Estimates, from a fitted model

compound | ML-estimated band gap [eV]
Ga0.7Se0.3P, 1.67
Al₅SrCsO₉, 6.11
RbGeBr₂.₈₂Ta₀.₁₈, 1.97
Mg₀.₈₇Hg₀.₁₃Se (space group I4̄2m), 2.57
ZnIn2Se1.6Te2.4, 1.53
Pb0.96Bi0.04Se, 0.19
Sb0.5Bi0.5OI, 1.86
CsVBr (space group Pmmn), 2.37
GeHf0.86Ti0.14Se3, 0.99
Ba₂ZrCu₁.₉Ag₀.₁S₅, 1.44
Fe₀.₉₉Cr₀.₀₁BiSe₃O₉, 2.49
NbIrCa₂O₆, 1.96
OsNa₂O₃, 0.09
Lu0.05Y2.95ClO4, 5.82
FeHoS₁.₂Te₁.₈O₉, 2.86
PdCl₄, 1.42
Sr₄Sb₃S₈H, 1.96
Se₂Sb₂O₉, 4.04
Tl₀.₉₃₁Ag₀.₀₁₉O, 1.68
Mo₂CdK₈I₂O₁₀, 3.72
CoBi2MoO7, 2.21
CaBe₀.₆Zn₁.₄N₂ (space group I4/mcm), 2.43